Estimates for ideal, clean interfaces

| Formula | Theory | Remark | Work of separation W_sep [J/m²] |
|---|---|---|---|
| Fm-3m Co2MnGe(110) on I4/mmm Ba2SnO4(001) | surrogate r²SCAN+rVV10 | this method failed a lab check: work of separation | 1.09 |
| Mo2GaC(0001)/NdHg(110) | surrogate r²SCAN+rVV10 | - | 3.19 |
| SiTe2(0001)/BAs(111)A | surrogate r²SCAN+rVV10 | this method failed a lab check: work of separation | 1.19 |
| NiSi2(111)/PbO(100) | surrogate r²SCAN+rVV10 | this method failed a lab check: work of separation | 0.42 |
| Nb3Al2C(110)/LaMg(110) | surrogate r²SCAN+rVV10 | - | 2.67 |
| Nb3Se4(10-10)/Li(110) | surrogate r²SCAN+rVV10 | - | 1.65 |
| YRh2(111)/MoO3(100) | surrogate r²SCAN+rVV10 | this method failed a lab check: work of separation | 3.62 |
| V3B4(001)/KNdTe2(10-14) | surrogate r²SCAN+rVV10 | this method failed a lab check: work of separation | 1.54 |
| Ta2B(101)/GeSe(100) | surrogate r²SCAN+rVV10 | this method failed a lab check: work of separation | 2.78 |
| PaN(100)/TiSi2(010) [Fddd] | surrogate r²SCAN+rVV10 | - | 1.93 |
| Pm-3m AuZn(110) on P4/nmm BaZrN2(001) | surrogate r²SCAN+rVV10 | this method failed a lab check: work of separation | 1.06 |
| Pm-3n Nb3Au(100) on I-42m Cu2WS4(001) | surrogate r²SCAN+rVV10 | this method failed a lab check: work of separation | 2.09 |